Surrogate-model predictions

ML-predicted hybrid DFT (HSE06) predicts that the N-O pair (N(S)–O(i)) in 2H-MoS2 in P63/mmc has an E_bind for neutral defects (positive if bound) of 0.55 eV.

ML-hybrid DFT (HSE06) predicts that K on In's site next to Ti on In's site in bixbyite In2O3 in Ia-3 has an E_bind for K(In)[-] + Ti(In)[+] ⇌ (K(In)–Ti(In))[0] (positive if bound) of 0.9 eV.

ML-predicted hybrid DFT (HSE06) gives C on N's site next to Zn on B's site in BN in F-43m an E_bind for C(N)[0] + Zn(B)[-] ⇌ (C(N)–Zn(B))[-] (positive if bound) of 0.27 eV.

surrogate hybrid DFT (HSE06) predicts that Ag on Ga's site next to S on N's site in wurtzite GaN in P63mc has an E_bind for neutral defects (positive if bound) of 3.26 eV.

ML-hybrid DFT (HSE06) gives the Hf-N pair (Hf(Al)–N(Al)) in AlN an E_bind for neutral defects (positive if bound) of 3.28 eV.

surrogate hybrid DFT (HSE06) predicts that the Ga-P pair (Ga(Zn)–P(Zn)) in OZn has an E_bind for Ga(Zn)[+] + P(Zn)[+] ⇌ (Ga(Zn)–P(Zn))[2+] (positive if bound) of -0.39 eV.

surrogate hybrid DFT (HSE06) gives the C-vacancy pair (C(O)–V(O)) in A-type La2O3 an E_bind for C(O)[2-] + V(O)[0] ⇌ (C(O)–V(O))[2-] (positive if bound) of 0.17 eV.

ML-hybrid DFT (HSE06) predicts that the Be-Na pair (Be(i)–Na(i)) in GaP has an E_bind for neutral defects (positive if bound) of 0.33 eV.